Rough figures, taken from calculations and perturbed at random.

With approximate HSE06, the energy to transfer the dopant from the AlN interior to the interface for the AlN/GaN(0001) heterostructure with an interfacial N atom replaced by Te (2.85×10¹⁴ per cm²) is -1.16 eV.
In approximate HSE06, the binding energy of the complex for neutral defects (positive if bound) associated with Zn on Si's site next to a vacancy of Si in diamond cubic Si (Fd-3m) is about 3.0 eV.
At the approximate r2SCAN level, the dopant energy difference (Si₀.₅Ge₀.₅ interior minus Si interior) for the Si₀.₅Ge₀.₅/Si(111) heterostructure with an interfacial Ge or Si atom replaced by Sb (1.95×10¹⁴ per cm²) (remark: the alloy is an ordered stand-in) is about 0.0 eV.
Approximate PBE0 binding energy of the complex for Ge_{Al}⁻ + Nᵢ⁻ ⇌ (Ge_{Al}–Nᵢ)²⁻ (positive if bound) for Ge on Al's site next to interstitial N in wurtzite AlN (P63mc): 1.40 eV.
